Machine-learning estimates, not calculations

{"compound": "baddeleyite-type HfO2", "system": "N_O-V_Hf complex", "method": "ML-estimated HSE06", "binding energy (positive if they attract) (N_O(-1) + v_Hf(-1) → N_O–v_Hf(-2)) [eV]": 2.39}